Surrogate-model predictions

Calculations on hexagonal vanadium aluminum carbide (0001) on cubic Sr3SnO (100) with estimated r²SCAN+rVV10 yield a work of separation (WoS) of 2.2 J/m2. Calculations on trigonal CaZn2P2 (0001) on trigonal neodymium oxyselenide (0001) with estimated r²SCAN+rVV10 yield a work of separation (WoS) of 1.5 J/m2. With estimated r²SCAN+rVV10, we obtain for D0a Cu3Al (021) on orthorhombic LaAsTe (100) (remark: this method failed a lab check: work of separation) a work of separation (WoS) of 1.5 J/m2. With estimated r²SCAN+rVV10, we obtain for Im-3m Nb(110) on I4/m Nb4N5(100) a work of separation (WoS) of 3.8 J/m2. With estimated r²SCAN+rVV10, we obtain for β-Ta2N (11-2-1) on tetragonal K2HgO2 (110) (remark: this method failed a lab check: work of separation) a work of separation (WoS) of 2.3 J/m2. Calculations on Pm-3m FeNi3(110) on P63/mmc Ru(10-10) with estimated r²SCAN+rVV10 yield a work of separation (WoS) of 4.4 J/m2. With estimated r²SCAN+rVV10, we obtain for hexagonal holmium (10-10) on hexagonal chromium aluminum carbide (0001) a work of separation (WoS) of 3.7 J/m2. With estimated r²SCAN+rVV10, we obtain for Cu3Au-type HfIr3 (111) on rhombohedral SrSn2As2 (0001) a work of separation (WoS) of 2.1 J/m2. Calculations on C49 hafnium digermanide (001) on cubic AuZn (100) with estimated r²SCAN+rVV10 yield a work of separation (WoS) of 2.2 J/m2. With estimated r²SCAN+rVV10, we obtain for cubic PdCu3 (100) on tetragonal PdHg (110) a work of separation (WoS) of 2.7 J/m2. With estimated r²SCAN+rVV10, we obtain for delafossite PtCoO2 (0001) on tetragonal zinc fluoride (110) (remark: this method failed a lab check: work of separation) a work of separation (WoS) of 1.8 J/m2. With estimated r²SCAN+rVV10, we obtain for face-centered cubic silver (110) on monoclinic cobalt monogermanide (110) a work of separation (WoS) of 2.2 J/m2. Calculations on NaCl-type neodymium monotelluride (100) on tetragonal boron phosphate (100) with estimated r²SCAN+rVV10 (remark: this method failed a lab check: work of separation) yield a work of separation (WoS) of 0.6 J/m2. With estimated r²SCAN+rVV10, we obtain for cubic LaPb3 (100) on orthorhombic CaTi2O4 (001) a work of separation (WoS) of 1.2 J/m2. With estimated r²SCAN+rVV10, we obtain for orthorhombic silver thioarsenate (010) on hexagonal magnesium telluride (10-10) a work of separation (WoS) of 0.5 J/m2. Calculations on monoclinic tantalum diarsenide (20-1) on tetragonal BaAu2O4 (110) with estimated r²SCAN+rVV10 (remark: this method failed a lab check: work of separation) yield a work of separation (WoS) of 1.6 J/m2. Calculations on tetragonal MnIr (110) on fluorite-type PtIn2 (111) with estimated r²SCAN+rVV10 yield a work of separation (WoS) of 2.7 J/m2. Calculations on orthorhombic chrome carbide (100) on cubic cesium lead chloride (110) with estimated r²SCAN+rVV10 (remark: this method failed a lab check: work of separation) yield a work of separation (WoS) of 1.3 J/m2. With estimated r²SCAN+rVV10, we obtain for monoclinic arsenic telluride (001) on trigonal calcium iodide (0001) a work of separation (WoS) of 0.2 J/m2. Calculations on CsCl-type HoRh (100) on rhombohedral indium monoselenide (0001) with estimated r²SCAN+rVV10 (remark: this method failed a lab check: work of separation) yield a work of separation (WoS) of 1.9 J/m2. With estimated r²SCAN+rVV10, we obtain for anti-rutile-structured dititanium nitride (110) covered by chromium (110) (remark: this method has passed no lab check, and failed one on pairs that react) an interfacial cleavage energy of 3.3 J/m2. Calculations on body-centered cubic potassium (111) on TiAl3-type NbGa3 (101) with estimated r²SCAN+rVV10 yield a work of separation (WoS) of 1.1 J/m2. Calculations on orthorhombic antimony selenide (100) on tetragonal zinc germanium arsenide (110) with estimated r²SCAN+rVV10 yield a work of separation (WoS) of 0.4 J/m2. With estimated r²SCAN+rVV10, we obtain for tetragonal tantalum dioxide (110) on cubic iron rhodium (110) a work of separation (WoS) of 1.9 J/m2. With estimated r²SCAN+rVV10, we obtain for cubic Sr3SnO (100) on tetragonal ditantalum boride (001) a work of separation (WoS) of 1.9 J/m2. Calculations on trigonal calcium metaantimonate (10-12) on tetragonal RbAgO (110) with estimated r²SCAN+rVV10 yield a work of separation (WoS) of 0.8 J/m2. Calculations on tetragonal chromium dioxide (110) on cubic magnesium germanide (110) with estimated r²SCAN+rVV10 (remark: this method failed a lab check: work of separation) yield a work of separation (WoS) of 2.4 J/m2. Calculations on hcp erbium (0001) on hexagonal SrPd5 (11-21) with estimated r²SCAN+rVV10 yield a work of separation (WoS) of 3.9 J/m2. With estimated r²SCAN+rVV10, we obtain for anti-CdI2-structured diniobium carbide (0001) covered by cerium (001) (remark: this method has passed no lab check, and failed one on pairs that react) an interfacial cleavage energy of 3.3 J/m2. With estimated r²SCAN+rVV10, we obtain for hexagonal molybdenum monocarbide (10-10) on orthorhombic niobium monoboride (010) a work of separation (WoS) of 5.5 J/m2. With estimated r²SCAN+rVV10, we obtain for calcium hexaboride-structured yttrium hexaboride (111) covered by rhodium (001) (remark: this method has passed no lab check, and failed one on pairs that react) an interfacial cleavage energy of 3.8 J/m2. Calculations on cubic SrTl (100) on cubic indium antimonide (100) with estimated r²SCAN+rVV10 (remark: this method failed a lab check: work of separation) yield a work of separation (WoS) of 1.4 J/m2.